P2/c InTaO4(110) with a Fm-3m PbS(111) overlayer, lattice match 2 was studied in ML-r2SCAN+rVV10, where its closest atomic contact across the interface equals 2.4 Å.

Fm-3m Li3Sb(110) with a C2/m Ga2O3(100) overlayer, lattice match 3 was studied in ML-r2SCAN+rVV10, where its closest atomic contact across the interface equals 1.9 Å.